Hg2YScTe5 (Cmc21, No. 36) by ML-r2SCAN+rVV10 -> elastic constant (C66) 18 GPa
rhombohedral B6As(10-11)/tetragonal BaNb4O6(001) by ML-r2SCAN+rVV10 -> shortest distance across 2.4 Å
Ba2MnTaO6 (Fm-3m, No. 225) by ML-DFT-r2SCAN -> permittivity at 633 nm (ε1) 3
Ca4PtAg (P4/mmm, No. 123) by ML-DFT-r2SCAN -> resistivity times mean free path along worst axis 26 ×10⁻¹⁶ Ω m²